Output of a DFT surrogate for known or invented materials:

Compound  Space group  System  Theory  Remark  Result
LuScTa2O8  #109  -  ML-r2SCAN  -  r2SCAN-BTE orientationally averaged lattice thermal conductivity at 300 K in the isotopically pure limit 5.1 W/(m·K)
Sr2TiSnO6  #69  -  ML-r2SCAN  -  ε_inf 4.50
a-SiLaOxNy (Si:La = 86:14, O:N = 65:35)  -  -  ML-HSE06  a learned potential made the glass  predicted band gap including tail states 4.46 eV
RhPt4Cu3  #139  neutral vacancy on the copper sublattice (VCu), Cu-rich  ML-r2SCAN  -  ΔEf 1.21 eV